ML estimates for known or invented materials.

compound & space group & functional & predicted band gap volume deformation potential [eV] \\
\hline
Sr$_2$ZnTiSe$_5$ & Cmc2$_1$, orthorhombic & ML-DFT-r2SCAN & 1.73 \\